Estimates for ideal, clean interfaces

| Compound | Functional | Remark | Result |
|---|---|---|---|
| hexagonal PtSb (10-10) deposited on hexagonal VB2 (10-11) | estimated r2SCAN+rVV10 | - | work of separation per unit area 1.5 J/m2 |
| orthorhombic As2O5 (100) deposited on cubic LiI (100) | estimated r2SCAN+rVV10 | - | work of separation per unit area 1.3 J/m2 |
| Fm-3m LaSe(100) on Ima2 Sr2In2O5(100) | estimated r2SCAN+rVV10 | this method failed a lab check: work of separation | work of separation per unit area 2.9 J/m2 |
| Ti-terminated Ti2SC (0001) covered by Rh (111) | estimated r2SCAN+rVV10 | this method has passed no lab check, and failed one on pairs that react | interface separation energy 5.8 J/m2 |
| orthorhombic ZrGe2 (021) deposited on cubic Ag3PO4 (110) | estimated r2SCAN+rVV10 | this method failed a lab check: work of separation | work of separation per unit area 1.4 J/m2 |
| hexagonal AuSn (10-10) deposited on trigonal SiTe2 (0001) | estimated r2SCAN+rVV10 | - | work of separation per unit area 0.6 J/m2 |
| rhombohedral Al4C3 (0001) deposited on orthorhombic Sr2PdO3 (101) | estimated r2SCAN+rVV10 | - | work of separation per unit area 0.9 J/m2 |
| C2/m CoGe(001) on Pnma SrHfO3(010) | estimated r2SCAN+rVV10 | this method failed a lab check: work of separation | work of separation per unit area 1.8 J/m2 |
| cubic YIr2 (111) deposited on orthorhombic Cr3C (010) | estimated r2SCAN+rVV10 | - | work of separation per unit area 4.8 J/m2 |
| hexagonal CuS (0001) deposited on cubic SrF2 (111) | estimated r2SCAN+rVV10 | this method failed a lab check: work of separation | work of separation per unit area 0.5 J/m2 |
| cubic GaAs (100) deposited on orthorhombic LaAsTe (001) | estimated r2SCAN+rVV10 | - | work of separation per unit area 0.9 J/m2 |
| Y2Si2O7 (111) covered by Cd (0001) | estimated r2SCAN+rVV10 | this method failed a lab check: a work of adhesion's change between two substrates | interface separation energy 0.6 J/m2 |
| hexagonal BaAg5 (11-21) deposited on orthorhombic AlGaN2 (100) [wurtzite (11-20)] | estimated r2SCAN+rVV10 | this method failed a lab check: work of separation | work of separation per unit area 1.3 J/m2 |
| cubic Sc3InN (110) deposited on cubic PdGa (110) | estimated r2SCAN+rVV10 | - | work of separation per unit area 3 J/m2 |
| B-terminated YB2 (0001) covered by Zr (0001) | estimated r2SCAN+rVV10 | this method has passed no lab check, and failed one on pairs that react | interface separation energy 7.6 J/m2 |
| rhombohedral RbYS2 (11-20) deposited on tetragonal Ca4As2O (101) | estimated r2SCAN+rVV10 | - | work of separation per unit area 0.8 J/m2 |